orthorhombic Nb₄Sn₃Sb₂O₁₈ (space group Pmm2, orthorhombic) was studied in ML-r²SCAN with spin–orbit coupling, where its CB spin-splitting coefficient α equals 0.106 eV Å.
Within ML-r2SCAN meta-GGA, orthorhombic ZrCo₂O₅ (space group Cmcm, orthorhombic) is found to have a net magnetic moment μ of 0.00 μ_B/atom.
hexagonal Sc₃PdAl₃Si₂ (space group P6̄2m, hexagonal) was studied in ML-r2SCAN meta-GGA, where its reflectivity (633 nm) equals 52 %.
Within ML-r²SCAN+rVV10, tetragonal Ra₁₀Bi₄O₃ (space group I4/mmm, tetragonal) is found to have a product of resistivity and electron mean free path along the most favourable axis of 39 ×10⁻¹⁶ Ω m².
monoclinic Ca₃Mg₂Nb₅N₅F₂₀ (space group C2/c, monoclinic) was studied in ML-r²SCANh, where its predicted minimum direct band gap equals 4.0 eV.
orthorhombic TaNb₅AlSn (space group Pmm2, orthorhombic) was studied in ML-r2SCAN meta-GGA, where its ħω_p (intraband, unscreened) equals 3.2 eV.
Within ML-HSE06 with spin–orbit coupling, Zn₀.₃₁₂₅Mg₀.₆₈₇₅S₀.₈₇₅Se₀.₁₂₅/Cd₀.₁₂₅Mg₀.₈₇₅S₀.₉₃₇₅Se₀.₀₆₂₅, coherently strained to (001)-oriented MgS₀.₈₇₅Se₀.₁₂₅ is found to have a predicted band gap of Cd₀.₁₂₅Mg₀.₈₇₅S₀.₉₃₇₅Se₀.₀₆₂₅ of 4.0 eV.
triclinic K₄ZnFe₃Ni₄F₂₄ (space group P1̄, triclinic) was studied in ML-r²SCAN+U, where its vibrational Helmholtz free energy at 100 K equals 46 meV atom⁻¹.